Compound & Space group & System & Functional & Remark & Result \\
\hline
amorphous Bi94Lu6 oxide & - & - & ML-r2SCAN+rVV10 & a learned potential made the glass & Young's modulus E 41.5 GPa \\
sodium tetrachlorobismuthate & Pbam & neutral Na vacancy (V_Na), Na-rich & ML-r²SCAN & - & defect formation enthalpy ΔH_f 5.09 eV \\
amorphous Ti0.8Y0.2O1.9 on 3C-SiC & - & - & ML-r2SCAN with hybrid band edges & a learned potential made the glass; this method failed a lab check & conduction-edge offset (Ti0.8Y0.2O1.9 minus 3C-SiC) 1.01 eV \\
(131) CuYBaO3 surface & C2/m & - & ML-r²SCAN & - & γ_surf 0.69 J/m2 \\
glassy Si0.73Ti0.27O2 & - & - & ML-r²SCAN & a learned potential made the glass & static dielectric constant 5.77 \\
Y12Si24N43 & Cmm2 & - & ML-r2SCAN, quasi-harmonic to first order & - & average linear CTE at 300 K (r2SCAN) 4.2 10⁻⁶/K \\
W2Sc2O9 & P-1 & Sc/W site exchange, charge: 0 & ML-r²SCAN & - & ΔE for site exchange of a nearby atom pair 2.35 eV \\
Sn6Nb6Y & Pmma & - & ML-r²SCAN & - & bulk resistivity at room temperature 76 micro-ohm cm \\
glassy Si0.56B0.36P0.08O1.86 & - & - & ML-r2SCAN with HSE06's shift & a learned potential made the glass; this method failed a lab check & predicted E_g (Tauc) 8.09 eV \\
ZnBe3Ta2Sb6O24 & Cm & - & ML-PBEsol+U & - & static ε_r 15.2 \\
Hf2AgC & Cmcm & - & ML-r²SCAN & - & plasma energy 3.30 eV \\
WB2 on 6H-SiC (0001) & - & - & ML-r²SCAN & - & interface energy E_int 1.37 J/m2 \\
glassy Ta0.81Ti0.15Zr0.04O2.405 & - & - & ML-r2SCAN+rVV10 & a learned potential made the glass & ρ 7.05 g cm⁻³ \\
PbFCl-type BaHCl (001)/D022 NbGa3 (112) junction & - & - & ML-r2SCAN+rVV10 & this method failed a lab check & work of separation (WoS) 0.51 J/m2 \\
CuPtTb2 & Pmc21 & - & ML-PBEsol + SOC & - & bulk resistivity at room temperature 42.8 micro-ohm cm \\
C2/m Al2O3(100) on P63/mmc MoSe2(0001), fit 2 & - & - & ML-r2SCAN+rVV10 with HSE06 band edges & - & valence band offset of Al2O3 with respect to MoSe2 -2.59 eV \\
PbTiO3/NaNbO3 on NdScO3(001) & - & - & an ML model of a dielectric-dependent hybrid + SOC & this method failed a lab check & valence band offset of PbTiO3 with respect to NaNbO3 0.96 eV \\
amorphous Si28Se72 & - & - & ML-r2SCAN+D3 & a learned potential made the glass & predicted band gap (tail states excluded) 2.25 eV \\
stack with a mixed oxide of tin (50%) and zirconium (50%) between amorphous SiO2 and amorphous HfO2 at a coverage of 3.6×10¹⁴ cations/cm² & - & - & ML-r²SCAN & a learned potential made the glass; this method failed a lab check; the HfO2 is largely crystalline & ΔV_T -0.101 V \\
amorphous Al0.9Mg0.1O1.45/monolayer MoTe2 & - & - & ML-r2SCAN with hybrid band edges & a learned potential made the glass; this method failed a lab check & conduction-edge offset (Al0.9Mg0.1O1.45 minus MoTe2) 1.66 eV \\
YPb3 on ZnO(000-1) & - & - & ML-r2SCAN with HSE06 band edges & this method failed a lab check & electron Schottky barrier 0.26 eV \\
lanthanum stannate & C2/m & Pb atom occupying a La lattice site (Pb_La) & ML-r2SCAN with HSE06 band edges & further charges may be stable & E(0/-1) - E_VBM 1.88 eV \\
amorphous Mg2Ta2O7/AlGaAs2 & - & - & ML-r2SCAN with hybrid band edges & a learned potential made the glass; this method failed a lab check & conduction-edge offset (Mg2Ta2O7 minus AlGaAs2) 0.95 eV \\
ZnLi3H5 & I4/mcm & - & ML-r²SCAN & - & static ε_r 13.3 \\